Rough figures, taken from calculations and perturbed at random

Crystal	Symmetry	System	Functional	Remark	Result
SnO2	P42/mnm	Mn on interstitial sites carrying total charge +3, rutile, unpaired electrons: 4	approximate HSE06	-	diffusion barrier (along [0 0 1]) 0.39 eV
Ni	Fm-3m	Ag_Ni with a neighbouring V_Ni, fcc	approximate r2SCAN	-	migration barrier (in all three dimensions) 1.27 eV
HfO2	-	mobile interstitial Br, q = +1, monoclinic	approximate HSE06	-	long-range migration barrier (within the (1 0 0) plane) 1.56 eV
WS2	P63/mmc	Co(i)(+1), bulk 2H, unpaired electrons: 2	approximate r2SCAN	-	migration energy (within the (0 0 1) plane) 0.37 eV
Y3Al5O12	Ia-3d	Cl interstitial in charge state -1, garnet	approximate r2SCAN	In r2SCAN a form with the displaced host atom further from the guest, or the host further rearranged, lies up to 0.7 eV below the lowest compact form	hopping barrier for long-range diffusion (along [1 -1 1]) 1.16 eV
cuprite Cu2O	-	N interstitial in the -1 charge state	approximate HSE06	At the lowest form the closed shell isn't the lowest electronic state; In HSE06 the form with 2 unpaired electrons is 0.26 eV lower, and its own barrier is 1.32 eV	migration barrier (in all three dimensions) 0.82 eV
wurtzite ZnO	-	interstitial C [+4]	approximate r2SCAN	-	rate-limiting migration barrier (within the (0 0 1) plane) 1.29 eV
TiC	Fm-3m	In on Ti moving with a neighbouring V_Ti, rock-salt	approximate r2SCAN	The search reached its limit of time before it had tried every likely hop, so a lower path is likelier than usual; The C atoms round a vacancy of Ti can bond to each other in many ways, of which a search meets only some	migration energy (in all three dimensions) 6.38 eV
Co	P63/mmc	Sn migration by the vacancy mechanism, hcp, on Co's site, paired with a vacancy of Co	approximate r2SCAN	-	diffusion barrier (in all three dimensions) 1.22 eV
α-Al2O3	-	interstitial Cr atom carrying total charge +3, unpaired electrons: 3	approximate r2SCAN	1 of the search's elastic bands or relaxations gave no result, which could hide a lower path	migration energy (along [0 0 1]) 3.37 eV
In2O3	Ia-3	diffusing Fe interstitials carrying total charge +3, bixbyite, unpaired electrons: 5	approximate HSE06	-	migration energy (in all three dimensions) 1.04 eV
BN	P63/mmc	silver migration by the interstitial mechanism, hexagonal, charge +1	approximate HSE06	-	long-range migration barrier (within the (0 0 1) plane) 0.04 eV
SrTiO3	-	Cl interstitial carrying total charge +1, tetragonal	approximate r2SCAN	-	migration barrier (in all three dimensions) 1.45 eV
zinc-blende ZnSe	-	B interstitial, q = +3	approximate r2SCAN	-	migration barrier (in all three dimensions) 0.92 eV
β-Si3N4	-	C substituting N and migrating via a N vacancy with charge 0	approximate r2SCAN	In r2SCAN a form with the empty site further from the guest, or the host further rearranged, lies up to 0.4 eV below the lowest compact form; The program warned of excitonic_instability at the lowest form or on the highest hop, so an electronic state may not be the lowest; At the highest saddle the closed shell isn't the lowest electronic state	diffusion barrier (at least along [0 0 1]) 5.38 eV
Ga2O3	C2/m	interstitial Cl diffusion, β-phase, charge +1	approximate r2SCAN	-	migration energy (along [0 1 0]) 0.68 eV
InP	F-43m	interstitial Ag diffusion, zinc-blende, charge +1	approximate HSE06	-	migration barrier (in all three dimensions) 0.2 eV